Predictions of a model fitted to DFT for real and hypothetical materials (not simulated directly).

Calculations on tetragonal InLa8 (I4/mmm) with ML-r2SCAN yield an unscreened plasma frequency of 2.99 eV.